Estimated by a model fitted to DFT

Formula, Theory, Remark, Ideal work of separation [J/m²]
SiC(11−20) (4H type) with an AgMg(110) overlayer, surrogate r2SCAN+rVV10, this method failed its lab check, 2.02
Pm-3m NdZn(100) on R-3m PtTe(0001), surrogate r2SCAN+rVV10, -, 1.96
Sn(101) with a Ti₂InN(0001) overlayer, surrogate r2SCAN+rVV10, -, 3.39
PbBr₂(001) with a CoGe(110) overlayer, surrogate r2SCAN+rVV10, this method failed a lab check: work of separation, 0.68
cubic LaAlO₃(110) with an AlN(11-20) overlayer, surrogate r2SCAN+rVV10, -, 2.39
MnPt(001) with a NiMnSb(110) overlayer, surrogate r2SCAN+rVV10, -, 2.97
I4/mmm Sr4As2O(101) on P312 SrGeTeO6(0001), surrogate r2SCAN+rVV10, -, 1.43
cubic perovskite-structured SrVO₃(110) with a Nb(110) overlayer, surrogate r2SCAN+rVV10, "this method has passed no lab check, and failed one on pairs that react", 2.57
Fd-3m C(100) on P-3m1 MgCl2(0001), surrogate r2SCAN+rVV10, -, 0.29
ZnTe(100) with an Y₂C(0001) overlayer, surrogate r2SCAN+rVV10, this method failed a lab check: work of separation, 1.87
Ga₂AsP(112) [zincblende (110)] with a MgAl₂O₄(110) overlayer, surrogate r2SCAN+rVV10, -, 1.16
cubic CdSe(110) with a CuInS₂(101) overlayer, surrogate r2SCAN+rVV10, -, 0.71
P21/m Ir4Si5(100) on I-42d CuInS2(101), surrogate r2SCAN+rVV10, this method failed a lab check: work of separation, 1.26
SiC₂N₄(100) with a TiSe(10-10) overlayer, surrogate r2SCAN+rVV10, this method failed a lab check: work of separation, 1.55
Al(111) with a Pd₄S(110) overlayer, surrogate r2SCAN+rVV10, -, 4.29
SrPd₅(0001) with a Co₂AlSi₂(0001) overlayer, surrogate r2SCAN+rVV10, -, 4.23